ML-r²SCAN+rVV10 gives glassy Si–Zr–O–N (31.9 at.% Si, 5.6 at.% Zr, 37.5 at.% O and 25 at.% N) (remark: a learned potential made the glass) a formation energy of -2.20 eV atom⁻¹.

ML-DFT-r2SCAN gives N3Te3Y5 [P3] a static dielectric constant ε_0 of 18.0.

ML-DFT-r2SCAN gives Ga3GeSc2 [C2221] an electrical resistivity at 300 K of 27.4 uOhm cm.

an ML model of the study of adsorption in HSE06+D4 (starting from r²SCAN's structures) predicts that the (114) surface of Zr2TiCo10Si30 [I-4m2] has a ΔE_H* (HSE06+D4) of -0.74 eV.